Surrogate-model predictions

{"formula": "θ-Al2O3", "case": "complex of indium at an aluminum site and silicon substituting for oxygen", "xc": "surrogate HSE06", "binding energy when E_F lies at mid-gap [eV]": 0.32}
{"formula": "germanium", "case": "Cd replacing a Ge atom paired with a Zn_Ge substitution", "xc": "ML-estimated HSE06", "binding energy (positive if they attract) (between neutral defects) [eV]": -0.04}
{"formula": "4H-SiC", "case": "nearest-neighbor pair of a tin atom occupying a carbon site and phosphorus substituting for carbon", "xc": "estimated HSE06", "energy gain upon P_C(+1) + Sn_C(0) → P_C–Sn_C(+1) [eV]": -0.23}
{"formula": "rutile GeO2", "sg": "P42/mnm", "case": "nearest-neighbor pair of interstitial Mn and C substituting for O", "xc": "surrogate HSE06", "binding energy of the complex formed via C_O(+4) + Mn_i(+3) → C_O–Mn_i(+7) [eV]": -2.02}
{"formula": "bixbyite In2O3", "case": "nearest-neighbor pair of Sr in place of one In atom and Nb at an In site", "xc": "ML-HSE06", "pair binding energy (Nb_In(+2) + Sr_In(0) → Nb_In–Sr_In(+2)) [eV]": 0.46}
{"formula": "monoclinic HfO2", "case": "nearest-neighbour pair of F substituting for O and the Li interstitial", "xc": "estimated HSE06", "reaction energy gain for F_O(+1) + Li_i(-1) → F_O–Li_i(0) [eV]": 0.62}
{"formula": "hafnon, HfSiO4", "case": "Sb-on-Si substitution immediately neighbouring a single Re atom replacing Si", "xc": "ML-HSE06", "neutral-state association energy [eV]": 1.07}
{"formula": "hexagonal GaN", "case": "W replacing a Ga atom beside Ca substituting for Ga", "xc": "ML-predicted HSE06", "binding energy (attraction positive) for Ca_Ga(-1) + W_Ga(+2) → Ca_Ga–W_Ga(+1) [eV]": 1.15}
{"formula": "monoclinic ZrO2", "case": "nearest-neighbor pair of interstitial chromium and a Ba_Zr substitution", "xc": "surrogate HSE06", "binding energy, neutral complex from neutral partners [eV]": 4.79}
{"formula": "h-BN", "sg": "P63/mmc", "case": "1NN complex of F on the N sublattice with an interstitial Co atom", "xc": "ML-HSE06", "binding energy, neutral complex from neutral partners [eV]": 2.78}
{"formula": "2H-MoS₂", "sg": "#194", "case": "defect pair of an interstitial vanadium atom and In substituting for Mo", "xc": "ML-predicted DFT-HSE06", "association energy (energy released on pairing) for In_Mo²⁻ + vanadiumᵢ²⁺ -> (In_Mo–vanadiumᵢ)⁰ [eV]": 1.89}
{"formula": "beta-Ga2O3", "case": "Be_Ga-Fe_i complex", "xc": "surrogate HSE06", "binding energy (positive if they attract) (between neutral defects) [eV]": 3.57}
{"formula": "α-quartz SiO2", "sg": "P3221", "case": "single B atom replacing Si and interstitial O side by side", "xc": "ML-estimated HSE06", "binding energy of the complex formed via B_Si(-1) + O_i(0) → B_Si–O_i(-1) [eV]": 0.64}
{"formula": "α-SnO", "case": "K on Sn's site next to P on Sn's site", "xc": "ML-predicted HSE06", "binding energy (positive if they attract) (between neutral defects) [eV]": 1.31}
{"formula": "zinc-blende BAs", "case": "nearest-neighbour pair of one Ga atom in place of a host B atom and a single Li atom replacing B", "xc": "estimated HSE06", "binding energy, neutral complex from neutral partners [eV]": 0.25}
{"formula": "sphalerite (ZnS)", "case": "complex of carbon substituting for sulfur and the sulfur vacancy", "xc": "surrogate HSE06", "binding energy for E_F pinned at the valence band's top [eV]": -0.24}
{"formula": "rock-salt MgO", "case": "K_i-Na_i pair", "xc": "estimated HSE06", "charge-conserving binding energy for K_i(+1) + Na_i(+1) + 2 e⁻ → K_i–Na_i(0) [eV]": -0.09}
{"formula": "w-AlN", "case": "nearest-neighbour pair of Zn on the Al sublattice and Sn on the Al sublattice", "xc": "ML-HSE06", "binding energy evaluated at the valence band's top [eV]": -0.03}
{"formula": "In0.5Ga0.5As, with In and Ga in alternate (001) planes (the real alloy is mostly random)", "case": "N on As's site next to Si on In's site", "xc": "surrogate HSE06", "association energy for N_As(0) + Si_In(+1) + 2 e⁻ → N_As–Si_In(-1) [eV]": -0.1}
{"formula": "rhombohedral LaAlO3", "case": "complex of Al on the O site and an extra, interstitial Li atom", "xc": "ML-estimated HSE06", "binding energy (positive if they attract) (Al_O(+3) + Li_i(+1) → Al_O–Li_i(+4)) [eV]": -0.12}
{"formula": "β-Si3N4", "sg": "P63/m", "case": "magnesium substituting for silicon paired with a carbon interstitial", "xc": "ML-estimated HSE06", "neutral binding energy [eV]": 4.42}
{"formula": "crystalline InGaZnO4, with Ga and Zn ordered in rows", "case": "substitutional Na on the Ga sublattice beside Ga at an In site", "xc": "ML-predicted HSE06", "binding energy of the neutral pair [eV]": 0.33}
{"formula": "hexagonal La2O3", "sg": "P-3m1", "case": "Ta_La-Mn_i pair", "xc": "ML-estimated HSE06", "binding energy (positive if they attract) (Ta_La(+2) + Mn_i(0) → Ta_La–Mn_i(+2)) [eV]": 0.7}
{"formula": "2H-WSe2", "sg": "P63/mmc", "case": "nitrogen at a selenium site next to tellurium substituting for selenium", "xc": "surrogate HSE06", "binding energy (positive if they attract) (N_Se(-1) + Te_Se(0) → N_Se–Te_Se(-1)) [eV]": 0.15}